Formula & Symmetry & Case & Method & Migration energy [eV] \\
\hline
SrO & Fm-3m, #225 & Sr vacancy diffusion, ion charge: 2, path: the easiest & ML-r2SCAN on a learned potential's paths & 1.8 \\
NdPO$_4$ & P-1, #2 & Nd vacancy diffusion, ion charge: 3, path: the easiest & ML-HSE06 on a learned potential's paths & 2.9 \\
CaAl$_2$O(BO$_3$)$_2$ & R-3c, #167 & Ca vacancy diffusion, ion charge: 2, path: the easiest & ML-HSE06 on a learned potential's paths & 3.4 \\
AsRuSb & F-43m, #216 & As$_{\mathrm{i}}$ migration, path: the easiest & ML-HSE06 on a learned potential's paths & 0.7 \\
MnSn$_2$F$_6$ & C2/c, #15 & F vacancy diffusion, ion charge: -1, path: the easiest & ML-r2SCAN+U on a learned potential's paths & 0.2 \\
PbO$_2$ & P4$_2$/mnm, #136 & O vacancy diffusion, ion charge: -2, path: the easiest & ML-r2SCAN on a learned potential's paths & 0.8 \\
YAgZnTe$_3$ & R3m, #160 & Ag$_{\mathrm{i}}$ migration, ion charge: 2, path: the easiest & ML-r2SCAN+rVV10 on a learned potential's paths & 0.3 \\
Tl$_4$Ge$_8$S$_3$ & P-3m1, #164 & Tl$_{\mathrm{i}}$ migration, ion charge: 2, path: the easiest & ML-r2SCAN+rVV10 on a learned potential's paths & 0.3 \\
Sr$_3$Ru$_2$S$_7$ & Ccce, #68 & S vacancy diffusion, path: the easiest & ML-r2SCAN on a learned potential's paths & 0.8 \\
CaLaAsSe & R3m, #160 & La$_{\mathrm{i}}$ migration, ion charge: 1, path: the easiest & ML-r2SCAN+rVV10 on a learned potential's paths & 1.2 \\
CaCu$_2$O$_4$ & I4$_1$/a, #88 & O vacancy diffusion, ion charge: -2, path: the easiest & ML-HSE06 on a learned potential's paths & 1.3 \\
Nb$_3$AlC$_2$ & P6$_3$/mmc, #194 & Al vacancy diffusion, path: the easiest & ML-r2SCAN on a learned potential's paths & 0.7 \\
Sr$_3$SnSb$_3$Rh$_2$Au$_4$ & R3m, #160 & Rh$_{\mathrm{i}}$ migration, path: the easiest & ML-r2SCAN on a learned potential's paths & 0.6 \\
HfC & Fm-3m, #225 & C vacancy diffusion, path: the easiest & ML-r2SCAN on a learned potential's paths & 4.7 \\
ordered Zr$_{0.75}$Ti$_{0.25}$Ru & Pmmm, #47 & Ru vacancy diffusion, path: the easiest & ML-r2SCAN on a learned potential's paths & 3.3 \\
GaCrAsO6 & P42nm & O migration by the vacancy mechanism, charge: -2, path: the easiest & ML-r2SCAN+U on a learned potential's paths & 1.0 \\
LiRaB3S6 & Cc & B migration by the vacancy mechanism, charge: 1, path: the easiest & ML-r2SCAN+rVV10 on a learned potential's paths & 0.9 \\
ZrTi2C3 & P-3m1 & Ti migration by the vacancy mechanism, path: the easiest & ML-r2SCAN on a learned potential's paths & 3.6 \\
Sr4HfZr3O12 & I4mm & Sr migration by the interstitial mechanism, charge: 2, path: the easiest & ML-HSE06 on a learned potential's paths & 0.9 \\
MgZn$_3$BeSe$_5$ & P3m1, #156 & Zn$_{\mathrm{i}}$ migration, ion charge: 1, path: the easiest & ML-HSE06 on a learned potential's paths & 0.5 \\
TlAgNpBr$_6$ & P-31c, #163 & Br vacancy diffusion, ion charge: -1, path: the easiest & ML-r2SCAN+U+rVV10 on a learned potential's paths & 0.5 \\
Ga$_4$Ge$_2$O$_8$(OH)F$_3$ & Pc, #7 & F vacancy diffusion, ion charge: -1, path: the easiest & ML-r2SCAN on a learned potential's paths & 1.8 \\
ThSnO4 & I-4m2 & O migration by the interstitial mechanism, path: the easiest & ML-r2SCAN on a learned potential's paths & 1.3 \\
NaBr·H2O & Cmcm & Na migration by the interstitial mechanism, charge: 1, path: the easiest & ML-HSE06 on a learned potential's paths & 0.2 \\